Estimated by a model fitted to DFT

ML-estimated HSE06 hybrid DFT predicts that the lithium–arsenic complex (Liᵢ–As_{Si}) in zincblende Si₀.₅Ge₀.₅ (space group #216) (ordered mixed crystal) has a pairing energy (energy released on pairing) for (As_{Si}-Liᵢ)⁰ formed from As_{Si}¹⁺ + Liᵢ¹⁺ + 2 e⁻ of 0.16 eV. estimated HSE06 hybrid DFT gives the titanium–cadmium complex (TiAl–CdAl) in theta-Al₂O₃ (space group #12) (remark: shallow levels aren't counted) a (0/1-) level relative to the valence band maximum of 4.25 eV. surrogate HSE06 hybrid DFT predicts that B on Cu's site next to Re on Cu's site in cuprite (Cu2O) (remark: shallow levels aren't counted) has a (2+/1+) level relative to the valence band maximum of 1.04 eV. ML-HSE06 hybrid DFT gives vanadium in an interstitial position paired with silicon incorporated on the hafnium sublattice in monoclinic HfO₂ a pairing energy (energy released on pairing) for (Si_{Hf}-vanadiumᵢ)²⁺ formed from Si_{Hf}⁰ + vanadiumᵢ²⁺ of 1.26 eV. surrogate HSE06 hybrid DFT gives the sodium–cobalt complex (Naᵢ–Coᵢ) in monoclinic ordered Hf₀.₅Zr₀.₅O₂ (space group #7) (ordered mixed crystal) a pairing energy (energy released on pairing) for (Coᵢ-Naᵢ)¹⁺ formed from Coᵢ⁰ + Naᵢ¹⁺ of 0.11 eV. ML-predicted HSE06 hybrid DFT gives the manganese–yttrium complex (Mnᵢ–Y_{In}) in bixbyite In₂O₃ (remark: shallow levels aren't counted) a (3+/2+) level relative to the valence band maximum of 1.27 eV. ML-predicted HSE06 hybrid DFT gives the tantalum–rhenium complex (TaW–ReW) in 2H-S₂W a pairing energy (energy released on pairing) for (Re_{W}-Ta_{W})⁰ formed from Re_{W}¹⁺ + Ta_{W}¹⁻ of 0.43 eV. surrogate HSE06 hybrid DFT gives the zinc–chlorine complex (ZnGe–ClGe) in Ge a pairing energy (energy released on pairing) for (Cl_{Ge}-Zn_{Ge})¹⁻ formed from Cl_{Ge}¹⁺ + Zn_{Ge}²⁻ of 1.56 eV. surrogate r2SCAN meta-GGA predicts that migration of the Cu_{Si}–V_{Si} pair in orthorhombic NiSi has a migration barrier of 1.62 eV. ML-estimated r2SCAN meta-GGA predicts that diffusion of interstitial tungsten in bixbyite O₃Sc₂ (neutral charge state) has a migration barrier of 2.3 eV. ML-predicted HSE06 hybrid DFT predicts that diffusion of interstitial chromium in diamond-cubic C (3+ charge state) has a migration barrier of 2 eV. ML-estimated HSE06 hybrid DFT gives Zr on Zn's site next to a vacancy of Te in ZnTe (space group F-43m) a pairing energy (energy released on pairing) for neutral defects of 0.66 eV. ML-predicted HSE06 hybrid DFT gives the hydrogen–silicon complex (Hᵢ–Si_{Zr}) in monoclinic O₂Zr (space group #14) a pairing energy (energy released on pairing) for Fermi level in the middle of the gap of 0.7 eV. ML-estimated HSE06 hybrid DFT predicts that the vacancy–zinc complex (VTi–ZnTi) in rutile O₂Ti has a pairing energy (energy released on pairing) for neutral defects of 0.69 eV. surrogate HSE06 hybrid DFT predicts that the lithium–germanium complex (LiMo–GeMo) in molybdenite (MoS₂) (space group #194) (remark: shallow levels aren't counted) has a (2-/3-) level's depth below the conduction band minimum of 0.31 eV. ML-estimated HSE06 hybrid DFT gives the rhenium–calcium complex (ReGa–CaGa) in gallium nitride (GaN) a pairing energy (energy released on pairing) for (Ca_{Ga}-Re_{Ga})¹⁺ formed from Ca_{Ga}¹⁻ + Re_{Ga}²⁺ of 1.17 eV. ML-predicted HSE06 hybrid DFT gives migration of the S_{O}–V_{O} pair in bixbyite O₃Y₂ (2+ charge state) a migration barrier of 1.87 eV. ML-predicted HSE06 hybrid DFT predicts that the potassium–bromine complex (Kᵢ–Br_{N}) in aluminum nitride (AlN) has a pairing energy (energy released on pairing) for Fermi level at the conduction band minimum of 0.86 eV. estimated r2SCAN meta-GGA gives diffusion of interstitial bromine in fluorite-type CaF₂ (3+ charge state) a migration barrier of 1.95 eV. surrogate HSE06 hybrid DFT gives the phosphorus–carbon complex (PO–CO) in wurtzite BeO (remark: shallow levels aren't counted) a (1-/3-) level relative to the valence band maximum of 5.75 eV. ML-HSE06 hybrid DFT gives the nickel–carbon complex (Niᵢ–Cᵢ) in Si (remark: shallow levels aren't counted) a (0/1-) level relative to the valence band maximum of 0.98 eV. ML-HSE06 hybrid DFT predicts that Zr on Ga's site next to interstitial Cl in beta-Ga2O3 (space group C2/m) (remark: shallow levels aren't counted) has a (1+/0) level relative to the valence band maximum of 2.97 eV. surrogate HSE06 hybrid DFT gives the germanium–calcium complex (GeSi–CaSi) in alpha-quartz O₂Si (space group #154) (remark: shallow levels aren't counted) a (1-/2-) level's depth below the conduction band minimum of 4.58 eV. ML-estimated HSE06 hybrid DFT gives Li on Ga's site next to Si on Ga's site in zinc-blende GaAs (space group F-43m) a pairing energy (energy released on pairing) for (Li_{Ga}-Si_{Ga})¹⁻ formed from Li_{Ga}²⁻ + Si_{Ga}¹⁺ of 0.63 eV. ML-predicted r2SCAN meta-GGA predicts that migration of the Sr_{Si}–V_{Si} pair in 4H-CSi (2- charge state) has a migration barrier of 3.88 eV. estimated HSE06 hybrid DFT predicts that Ca on Ga's site next to interstitial Ni in CuAu-I ordered InGaAs2 (space group P-4m2) (an ordered alloy) has a pairing energy (energy released on pairing) for (Ca_{Ga}-Niᵢ)¹⁺ formed from Ca_{Ga}¹⁻ + Niᵢ²⁺ of 0.71 eV. ML-predicted HSE06 hybrid DFT predicts that the tin–carbon complex (SnZn–CO) in zinc oxide (ZnO) has a pairing energy (energy released on pairing) for neutral defects of 2.46 eV. ML-HSE06 hybrid DFT predicts that Ta on Ge's site next to Zn on Ge's site in alpha-quartz GeO2 (space group P3121) has a pairing energy (energy released on pairing) for (Ta_{Ge}-Zn_{Ge})⁰ formed from Ta_{Ge}¹⁺ + Zn_{Ge}¹⁻ of 1.27 eV. estimated HSE06 hybrid DFT predicts that the titanium–gallium complex (TiCe–GaO) in ceria (CeO₂) (remark: shallow levels aren't counted) has a (0/1-) level relative to the valence band maximum of 2.59 eV. surrogate HSE06 hybrid DFT predicts that Zn on Si's site next to interstitial Na in HfSiO4 (space group I41/amd) has a pairing energy (energy released on pairing) for (Zn_{Si}-Naᵢ)²⁺ formed from Zn_{Si}¹⁺ + Naᵢ¹⁺ of 0.16 eV. ML-predicted HSE06 hybrid DFT gives P on Al's site next to Sc on La's site in rhombohedral LaAlO3 (space group R-3c) (remark: shallow levels aren't counted) a (0/1-) level relative to the valence band maximum of 5.31 eV. estimated HSE06 hybrid DFT gives the tantalum–sodium complex (TaB–NaB) in hexagonal BN a pairing energy (energy released on pairing) for neutral defects of 5 eV.